Estimated by a model fitted to DFT

[ML-estimated r²SCAN+rVV10] CuInTe2(110) [I-42d] with a DyH2(110) [Fm-3m] overlayer (remark: this method failed a lab check: work of separation): work of separation (WoS) = 1.22 J/m²